Estimated by a model fitted to DFT

Calculations on the hexagonal Co(10$\bar{1}$0)/Nb$_{2}$C(100) interface with ML-predicted r²SCAN+rVV10 yield a work of separation of 3.5 J/m².
With ML-predicted r²SCAN+rVV10, we obtain for the TiC(100)/Ni$_{3}$S$_{2}$(21$\bar{3}$1) interface a work of separation of 1.2 J/m².
Calculations on the HoTl(110)/BaCO$_{3}$(001) interface with ML-predicted r²SCAN+rVV10 (remark: this method failed a lab check: work of separation) yield a work of separation of 1 J/m².
With ML-predicted r²SCAN+rVV10, we obtain for the Sc$_{3}$InN(110)/Cr$_{2}$AlC(10$\bar{1}$0) interface a work of separation of 2.3 J/m².
With ML-predicted r²SCAN+rVV10, we obtain for the CsN$_{3}$(100)/trigonal La$_{2}$O$_{3}$(0001) interface a work of separation of 0.5 J/m².
Calculations on Pm-3m NdZn(110) on Fm-3m Cs2PbCl6(110) with ML-predicted r²SCAN+rVV10 (remark: this method failed a lab check: work of separation) yield a work of separation of 1.9 J/m².
With ML-predicted r²SCAN+rVV10, we obtain for the Cu(100)/TlInS$_{2}$(10$\bar{1}$0) interface (remark: this method failed a lab check: work of separation) a work of separation of 1.2 J/m².
With ML-predicted r²SCAN+rVV10, we obtain for the TiSe(10$\bar{1}$0)/TaMoN(001) interface a work of separation of 1 J/m².
Calculations on Pmmn TaNi3(010) on P6/mmm YGa2(0001) with ML-predicted r²SCAN+rVV10 yield a work of separation of 3.6 J/m².
Calculations on the fcc Co(110)/Ge(110) interface with ML-predicted r²SCAN+rVV10 (remark: this method failed a lab check: work of separation) yield a work of separation of 3.1 J/m².
Calculations on the Pt$_{3}$Si(10$\bar{1}$)/SnO(001) interface with ML-predicted r²SCAN+rVV10 (remark: this method failed a lab check: work of separation) yield a work of separation of 1.3 J/m².
With ML-predicted r²SCAN+rVV10, we obtain for the tetragonal MoO$_{2}$(100)/Pd$_{3}$Sn(110) interface a work of separation of 1.2 J/m².
With ML-predicted r²SCAN+rVV10, we obtain for the CoPt(100)/SrZnO$_{2}$(001) interface (remark: this method failed a lab check: work of separation) a work of separation of 1.6 J/m².
Calculations on a film of Sr(001) on Ti-terminated Ti$_{3}$SiC$_{2}$(0001) with ML-predicted r²SCAN+rVV10 (remark: this method has passed no lab check, and failed one on pairs that react) yield a work of separation of 1.6 J/m².
With ML-predicted r²SCAN+rVV10, we obtain for the PtTe(0001)/Zn$_{3}$Mo$_{2}$O$_{9}$(001) interface (remark: this method failed a lab check: work of separation) a work of separation of 0.3 J/m².
With ML-predicted r²SCAN+rVV10, we obtain for the K$_{3}$As(0001)/MnPS$_{3}$(001) interface a work of separation of 0.5 J/m².